Output of a DFT surrogate for materials that may not exist.

ML-HSE06 + SOC run on Ge/In0.5625Al0.4375As0.25P0.75 on ZnSe(001) (remark: this method failed a lab check) finished: VBO (Ge − In0.5625Al0.4375As0.25P0.75) = 1.1 eV
ML-r²SCAN run on (001) B3LaMnZn surface (space group I4/mmm, no. 139) finished: E_vac − E_F = 2.7 eV
ML-r²SCAN run on NiPdPt2 (space group R-3m) finished: G = 87 GPa
ML-r²SCAN run on Al2Be15P32Si15 (space group Cm, no. 8) finished: effective mass of a hole (m*_h) = 0.5 m_e
ML-r²SCAN run on TiSi contact to AlN(000-1) finished: interfacial energy σ = 2.3 J/m²
ML-r²SCAN+rVV10 run on P4/mmm BaNb4O6(100) on Fm-3m Pd(111) (remark: this method failed a lab check) finished: work of separation per unit area = 3.4 J/m²
ML-HSE run on BeSe2Zn (space group C2/m, no. 12) finished: electronic dielectric constant = 5.6
ML-r²SCAN run on a-Fe49Co36B9Si6 (remark: a learned potential made the glass) finished: ρ = 7.7 g/cm3
ML-r²SCAN run on Mg5Pd3RuSn8TiZn (space group P4mm, no. 99) finished: plasma frequency = 4.0 eV
ML-r²SCAN run on Mg2RhZn3 (space group P2_1, no. 4) finished: incompressibility = 92 GPa
ML-RPBE run on Fe4Co10SiBi (space group Ima2), (112) surface finished: OH adsorption energy (RPBE) = -0.3 eV
ML-r²SCAN with HSE06's shift run on amorphous Al47Ta28Zr25 oxide (remark: a learned potential made the glass; this method failed a lab check) finished: predicted optical gap E_opt from Tauc extrapolation = 5.0 eV